Surrogate-model predictions for materials that may not exist.

Compound & Method & Remark & Work of separation [J/m²] \\
\hline
rhombohedral NaTmS2(10-14) covered by rhombohedral PtCoO2(01-12) & ML-r2SCAN+rVV10 & this method failed a lab check & 1.05 \\
Cu2O3(110) (Fdd2) covered by cubic Pd(111) & ML-r2SCAN+rVV10 & this method failed a lab check & 2.64 \\
rhombohedral InGaZnO4(11-20) covered by tetragonal CuAu(001) & ML-r2SCAN+rVV10 & this method failed a lab check & 1.86 \\
P4/nmm PrOBr(001) on I-42d CuGaS2(110) & ML-r2SCAN+rVV10 & this method failed a lab check & 0.21 \\